formula & symmetry & functional & remark & result \\
\hline
rhombohedral Li$_2$TeO$_4$ & R$\bar{3}$, no. 148 & ML-r2SCAN & - & energy of formation -1.65 eV per atom \\
melt-quenched amorphous Te-S-Sb (24 at.% S and 3 at.% Sb, balance Te) & - & ML-r2SCAN with HSE06's shift & a learned potential made the glass; this method failed a lab check & predicted Tauc gap 0.55 eV \\
AuGa contact on O-terminated diamond(001) & - & ML-r2SCAN & - & interface energy -2.00 J/m² \\
triclinic Ac$_2$MnO$_4$ & P1, no. 1 & ML-r2SCAN & without LO-TO splitting & top optical phonon 563 cm⁻¹ \\